ML estimates for materials that may not exist (not calculations):

Compound; Method; Remark; Electron Schottky barrier [eV]
boron phosphide (110)–Ta₃Sn interface; ML-r2SCAN with HSE06 band edges; this method failed a lab check; 1.19
4H-SiC(0001)–potassium interface; ML-r2SCAN with HSE06 band edges; this method failed a lab check; 0.94
silicon(110)–barium monogermanide interface, with segregated Ti; ML-r2SCAN with HSE06 band edges; this method failed a lab check; 0.41
ZrNi on GaP(110); ML-r2SCAN with HSE06 band edges; this method failed a lab check; 1.11
gallium antimonide (100)–Pt₇Cu interface; ML-r2SCAN with HSE06 band edges; this method failed a lab check; 0.44
SiGe(110)–platinum digermanide interface; ML-r2SCAN with HSE06 band edges; this method failed a lab check; 0.88
diamond(111)–Ta₃B₄ interface; ML-r2SCAN with HSE06 band edges; this method failed a lab check; 4.44
Nb3Pt on AlAs(001); ML-r2SCAN with HSE06 band edges; this method failed a lab check; 0.80
4H-SiC(000-1)–ErPt₃ interface; ML-r2SCAN with HSE06 band edges; "this method failed a lab check; 4f levels left out"; 1.17
diamond(100)–NbSn₂ interface; ML-r2SCAN with HSE06 band edges; this method failed a lab check; 4.13
β-Ga₂O₃(100)–LaPd₅ interface; ML-r2SCAN with HSE06 band edges; this method failed a lab check; 0.35
6H-SiC(0001)–NiZn interface; ML-r2SCAN with HSE06 band edges; this method failed a lab check; 1.13
germanium(100)–Hf₂Ga₃ interface; ML-r2SCAN with HSE06 band edges; this method failed a lab check; 0.48
ZrIr2 on GaN(0001); ML-r2SCAN with HSE06 band edges; this method failed a lab check; 1.00
gallium nitride (10-10)–lanthanum monoselenide interface; ML-r2SCAN with HSE06 band edges; this method failed a lab check; 0.84
TaNi3 on GaN(10-10); ML-r2SCAN with HSE06 band edges; this method failed a lab check; 0.89
ScB2 on CdTe(001); ML-r2SCAN with HSE06 band edges; this method failed a lab check; 0.38
HfPd3 on CdZnTe2(001); ML-r2SCAN with HSE06 band edges; this method failed a lab check; 0.74
diamond(111)–Zr₅Si₃ interface; ML-r2SCAN with HSE06 band edges; this method failed a lab check; 4.05
c-BN(110)–V₃B₂ interface; ML-r2SCAN with HSE06 band edges; this method failed a lab check; 3.07
SiGe(110)–ditungsten boride interface; ML-r2SCAN with HSE06 band edges; this method failed a lab check; 0.60
InGaP₂(001)–vanadium nitride interface; ML-r2SCAN with HSE06 band edges; this method failed a lab check; 0.91
Ba on InGaP2(001); ML-r2SCAN with HSE06 band edges; this method failed a lab check; 0.67
4H-SiC(000-1)–WNi₄ interface; ML-r2SCAN with HSE06 band edges; this method failed a lab check; 1.33